Values estimated by a neural network for known or invented materials

formula, space group, theory, average linear thermal expansion coefficient at 300 K [ppm/°C]
BiRh₂, P6̄2m, ML-r2SCAN, 13